Predictions of a model fitted to DFT for known or invented materials

- monoclinic Ba4Sc2TaNbO12 [P21]: ML-HSE06 static dielectric constant κ 45.5
- tetragonal CaAsO2Br [I41/amd]: ML-r2SCAN static dielectric constant κ 10.7